Formula & Space group & Case & Functional & Remark & Result \\
\hline
LiBF4·H2O & Pnna & - & ML-DFT (r2SCAN) & - & average electron effective mass 0.66 mₑ \\
amorphous SiO2/HfO2 with an oxide layer of 75% Be and 25% Nb & - & - & ML-DFT (r2SCAN) & a learned potential made the glass; this method failed a lab check; the HfO2 is largely crystalline & ΔVth 0.086 V \\
Cr4PN & P-31m & - & ML-DFT (r2SCAN) & - & average linear thermal expansivity at T = 300 K 11.3 ppm/K \\
sodium lithium rhodium chloride Na2LiRhCl6 & P1 & - & ML-DFT (r2SCAN) & - & electronic dielectric permittivity εel (r2SCAN meta-GGA) 3.19 \\
thallium lead cerium oxide Tl2PbCe3O8 & P21 & - & ML-DFT (r2SCAN) & - & average electron effective mass 35 mₑ \\
BaLaTaO5 & P-1 & - & ML-DFT (r2SCAN) & without LO-TO splitting & highest optical phonon frequency at Γ 822 cm-1 \\
Sc-Ti compound ScTi3 & Imm2 & - & ML-DFT (r2SCAN) & - & plasma frequency ωp 2.62 eV \\
Cs2LiAsF6 & Fm-3m & (210) face & ML-r2SCAN+rVV10 & - & specific surface energy 0.29 J/m^2 \\
glassy N-Si (30 at.% Si, balance N, 2.565 g/cm3) & - & - & ML-DFT (r2SCAN) & a learned potential made the glass & DC dielectric constant 7.01 \\
Y-Sc-Ga-Rh compound Y4Sc5Ga5Rh5 & P-4m2 & - & ML-DFT (r2SCAN) & - & plasma frequency ωp 2.33 eV \\
titanium copper nickel telluride Ti2CuNiTe6 & Pmmm & - & ML-DFT (r2SCAN) & - & incompressibility 33.5 GPa \\
amorphous Sn11In11Se78 & - & - & ML-r2SCAN with HSE06's shift & a learned potential made the glass; this method failed a lab check & predicted Tauc gap energy ET 1.16 eV \\